Crystal	Functional	Remark	Form. energy [eV per atom]
melt-quenched amorphous (SiO₂)₀.₄₅₃(SrO)₀.₄₄₂(Al₂O₃)₀.₁₀₅	ML-DFT-r2SCAN	a learned potential made the glass	-3.17